# Values estimated by a neural network for known or invented materials (not first-principles results)

Q: What does ML-RPBE give for the (110) facet of PdGeS3 (Pnnm)?
A: The adsorption energy of N by RPBE is 2.24 eV.

Q: What does ML-HSE06 give for the (230) facet of LaSi3N5 (P212121) (from the bulk band edges)?
A: The ionization energy is 5.88 eV.

Q: What does ML-r2SCAN give for La2Y3S4 (C2/m)?
A: The bulk modulus is 77 GPa.

Q: What does ML-r2SCAN+rVV10 with HSE06 band edges give for Vac(Rh) in AgRhSnS4 (Imma) (remark: further charges may be stable)?
A: The transition level above valence band (0/-1) is 0.81 eV.

Q: What does ML-r2SCAN give for BaAlH (P2/c)?
A: The estimated band gap is 0.00 eV.

Task: estimate the ML-r2SCAN+rVV10 with HSE06 band edges result for the monoclinic Ir4Si5(001)/α-ZnAl2S4(100) contact (remark: this method failed a lab check).
Answer: electron barrier 1.18 eV

Task: estimate the ML-rev-vdW-DF2 result for BaBi2Se4 (R-3m).
Answer: estimated band gap 0.48 eV

Task: estimate the ML-r2SCAN, quasi-harmonic to first order result for GeNTe (P-1).
Answer: mean linear thermal expansion at 300 K by r2SCAN 19.3 10⁻⁶/K

Q: What does ML-HSE06 give for interstitial O in KTl7U2O10 (P-1) (remark: further charges may be stable)?
A: The transition level above valence band (0/-1) is 1.03 eV.

Q: What does ML-r2SCAN+U and HSE06 give for Lu3TiGe2O9 (P21)?
A: The electronic permittivity is 4.13.

Q: What does ML-r2SCAN give for CaSn6O13 (P-1)?
A: The mean linear thermal expansion at 300 K is 4.5 ppm/K.

Task: estimate the ML-r2SCAN+rVV10 result for Sr9Ca2ZnGe2P6 (P-1).
Answer: hole mass 1.81 m_e

Task: estimate the ML-r2SCAN+rVV10 result for NpV3Ni6SbTe10 (P-3m1).
Answer: bulk modulus 64 GPa

Task: estimate the ML-r2SCAN+U result for NiSn3F9 (Cc) (at 300 K).
Answer: isotopically pure lattice thermal conductivity 0.74 W/(m K)

Q: What does ML-r2SCAN give for glassy Ti0.57Si0.35Ta0.08O1.8N0.16 (remark: a learned potential made the glass)?
A: The estimated gap with tail states is 2.55 eV.

Task: estimate the ML-r2SCAN result for MgGaGeAs4Pd15 (C222).
Answer: formation energy -0.44 eV/atom